1. monoclinic CdRbBr₂F [P2₁/m, monoclinic]: ML-r2SCAN+rVV10 shear modulus 8.1 GPa
2. Ca3Ag4Al7 [C2/m]: ML-r²SCAN shear modulus 36.0 GPa
3. monoclinic Zr₂Te [C2/m, monoclinic]: ML-r²SCAN shear modulus 37.5 GPa
4. tetragonal Ga₂InPa₃ [P4/mmm, tetragonal]: ML-r²SCAN shear modulus 41.9 GPa
5. rhombohedral BaSnS₂O₈ [R-3, rhombohedral]: ML-r2SCAN+U shear modulus 23.8 GPa
6. cubic GeSi₄S₆ [F-43m, cubic]: ML-r²SCAN shear modulus 25.1 GPa
7. Ta4Ge2CN [C2/m]: ML-r²SCAN shear modulus 105 GPa
8. rhombohedral Pt₄Pd₁₈MoZn [R3c, rhombohedral]: ML-r²SCAN shear modulus 60 GPa